A fitted model's guesses.

ML-HSE06 hybrid DFT run on PbBiInCl6 (space group P-31c) finished: predicted bandgap = 2.94 eV
ML-rev-vdW-DF2 run on CdICl (space group Pmmn) finished: E_form = -0.87 eV atom⁻¹
ML-r²SCAN+rVV10 run on Nb(110) [Im-3m] with a SrF2(111) [Fm-3m] overlayer (remark: this method failed a lab check) finished: work of separation = 0.94 J/m2
ML-r2SCAN meta-GGA run on Lu4CoB13 (space group P4/mnc), (110) surface finished: workfunction = 3.91 eV
ML-HSE06 hybrid DFT run on Ba4Sr2In3Ru3O18 (space group P-1) finished: predicted bandgap = 2.23 eV
ML-r2SCAN meta-GGA run on PrNdW2N6 (space group P2_1/c) finished: E_form = -1.11 eV atom⁻¹
ML-DFT (PBEsol) run on Ca2Ir3Si (space group R-3m), (0001) surface finished: specific surface energy = 1.50 J/m2
ML-HSE06 + SOC run on interface of HgSe with AlAs, strained to In0.375Al0.625As (001) (remark: this method failed a lab check) finished: valence-band offset (first layer minus the second layer) = 0.30 eV
ML-HSE06 hybrid DFT run on Mg2MnWMo4 (space group C222_1) finished: predicted bandgap = 0.00 eV
ML-r²SCAN+rVV10 run on Ge35Te38Se27 glass (at.%) (remark: a learned potential made the glass) finished: elastic modulus = 20.7 GPa
ML-r2SCAN meta-GGA run on Fe60Y22Ni18 glass (at.%) (remark: a learned potential made the glass) finished: formation energy = 0.05 eV atom⁻¹
ML-r2SCAN meta-GGA run on HfO2–Nb2O5–Sc2O3 glass (87.6 mol% HfO2, 8.4 mol% Nb2O5, 3.9 mol% Sc2O3) (remark: a learned potential made the glass) finished: static dielectric constant ε_0 = 20.1
ML-r2SCAN meta-GGA run on Sr2In2O5 (space group Pnma), (110) surface finished: specific surface energy = 1.14 J/m2
ML-r2SCAN meta-GGA run on CaRhAu (space group Imma) finished: plasma frequency = 4.16 eV
ML-r2SCAN meta-GGA run on InGaAs2(001) covered by VSn2 finished: interface energy per unit area = 0.68 J/m2
ML-r2SCAN meta-GGA run on NaO3 (space group P2_1/c), (20-1) surface, from the bulk band edges finished: ionization potential (IP) = 5.82 eV